Estimated by a model fitted to DFT

m-HfO₂, Nb_Hf-Kᵢ pair
functional: estimated HSE06
binding energy (positive if they attract) (Fermi level at the conduction band's bottom): 0.25 eV